Machine-learning estimates, not calculations

At the surrogate hybrid DFT (HSE06) level, the Si_O–N_O pair in monoclinic HfO2 in P21/c (remark: shallow levels aren't counted) shows a transition level ε(3+/5+) measured from the VBM of 2.17 eV.
According to ML-estimated hybrid DFT (HSE06), the Va_Zr–Sc_Zr pair in monoclinic ZrO2 in P21/c (remark: shallow levels aren't counted) has a transition level ε(3-/2-) measured from the VBM of 2.16 eV.
According to ML-predicted hybrid DFT (HSE06), Ag on Si's site next to Pt on Si's site in diamond cubic Si in Fd-3m (remark: shallow levels aren't counted) has a transition level ε(0/+) measured from the VBM of 0.3 eV.
At the ML-hybrid DFT (HSE06) level, Mo on Ti's site next to S on O's site in anatase TiO2 in I41/amd (remark: shallow levels aren't counted) shows a transition level ε(6+/8+) measured from the VBM of 1.5 eV.
According to surrogate hybrid DFT (HSE06), B on Al's site next to C on Al's site in θ-Al2O3 in C2/m (remark: shallow levels aren't counted) has a transition level ε(2-/-) measured from the VBM of 6.13 eV.